Surrogate-model predictions.

With ML-r2SCAN+rVV10, we obtain for Se and K on each other's sites in K2BaThSe4 in P2/m (charge: 0) an energy to exchange two nearby atoms of 4.25 eV. Calculations on the interchange of one P atom and one Pd atom in YPd2P in Pnma, #62 (charge: 0) with ML-DFT (r2SCAN) yield an energy to exchange two nearby atoms of 2.39 eV. Calculations on the interchange of one Au atom and one Mo atom in Ti5Mo4Au in P4/mmm, #123 (charge: 0) with ML-DFT (r2SCAN) yield an energy to exchange two nearby atoms of 0.30 eV. With ML-DFT (r2SCAN), we obtain for the interchange of one Mo atom and one P atom in MoP2 in Cmc2_1, #36 (charge: 0) an energy to exchange two nearby atoms of 4.91 eV. With ML-DFT (r2SCAN), we obtain for the interchange of one Rh atom and one Ga atom in BaRh2Ga2 in P2_1/c, #14 (charge: 0) an energy to exchange two nearby atoms of 2.15 eV. Calculations on the interchange of one N atom and one P atom in Co3PN in Cmcm, #63 (charge: 0) with ML-DFT (r2SCAN) yield an energy to exchange two nearby atoms of 3.43 eV. With ML-DFT (r2SCAN), we obtain for the interchange of one Nb atom and one Hg atom in NbHg16 in Cmcm, #63 (charge: 0) an energy to exchange two nearby atoms of 1.87 eV. With ML-DFT (r2SCAN), we obtain for the interchange of one N atom and one O atom in Hf6ON in R32, #155 (charge: 0) an energy to exchange two nearby atoms of -0.07 eV. With ML-DFT (r2SCAN), we obtain for Zn and Hg on each other's sites in HgZn5O6 in C2/m (charge: 0) an energy to exchange two nearby atoms of -0.22 eV. With ML-DFT (r2SCAN), we obtain for the interchange of one Ir atom and one Pt atom in Ca2PtIrO6 in C2/m, #12 (charge: 0) an energy to exchange two nearby atoms of -0.01 eV. With ML-DFT (r2SCAN), we obtain for the interchange of one Sr atom and one Lu atom in Sr3LuRhO6 in R-3c, #167 (charge: 0) an energy to exchange two nearby atoms of 1.92 eV. With ML-r2SCAN+U, we obtain for the interchange of one W atom and one Cu atom in Tm2Cu5WO11 in Imm2, #44 (charge: 0) an energy to exchange two nearby atoms of 2.92 eV.